Machine-learning estimates, not calculations

* 4H-SiC, tin-oxygen pair (SnC–OC): ML-HSE06 hybrid DFT binding energy of the complex (O_C (q = 0) + Sn_C (q = 0) ⇌ (O_C-Sn_C) (q = 0), positive if bound) 1.39 eV